Machine-learning estimates, not calculations

surrogate HSE06 run on 3C-SiC, B_Si-K_i pair finished: equilibrium binding energy at mid-gap = 0.99 eV
ML-predicted HSE06 run on monoclinic HfO2, Mn interstitial directly beside substitutional Lu on the Hf site finished: binding energy (positive if they attract) (between neutral defects) = 3.37 eV
ML-HSE06 run on α-Al2O3 (space group R-3c), Li_Al-W_Al pair finished: binding energy (Fermi level at mid-gap) = 1.36 eV
ML-estimated HSE06 run on silicon, complex of substitutional Pd on the Si sublattice and a Cu atom at an interstitial site finished: binding energy (positive if they attract) (Pd_Si(-1) + Cu_i(+1) → Pd_Si–Cu_i(0)) = 0.87 eV